Surrogate-model predictions

[ML-predicted HSE] 4H-CSi, Pt_C–B_C center (remark: shallow levels aren't counted): E(+/0) - E_VBM = 1.21 eV